Estimates from a network trained on simulations for known or invented materials (not calculations).

rhombohedral Ta3RhTe8 (R3m, #160) was studied in ML-DFT-HSE06, where its predicted band gap equals 0.00 eV.

Within ML-DFT-HSE06, hexagonal Y12SrO19 (P63mc, #186) is found to have a predicted band gap of 5.35 eV.